Properties predicted by machine learning for materials that may not exist (not simulated directly).

With ML-r²SCAN with hybrid band edges, we obtain for the interface between Ge2Tb2O7 and Si (remark: a learned potential made the glass; this method failed a lab check; 4f levels left out) a ΔEc (barrier for electrons) of 1.09 eV.
Calculations on the (110) surface of KVCl6 (C2/c) with ML-r²SCAN+rVV10 yield a VBM depth below vacuum of 7.53 eV.